Rough figures, taken from calculations and perturbed at random

The Mg-on-Hf substitution in the first coordination shell of the Nb-on-Hf substitution in monoclinic HfO2 was studied in approximate HSE06 (remark: the host may rearrange around Mg_Hf–Nb_Hf(+1)), where its energy of the +1/-1 transition above the valence band top equals 1.35 eV.
Within approximate HSE06, the As_Si-V_Si pair in 4H-SiC (remark: As_Si–v_Si can rearrange into a lower defect) is found to have a ε(-2/-3) measured down from the conduction band edge of 0.12 eV.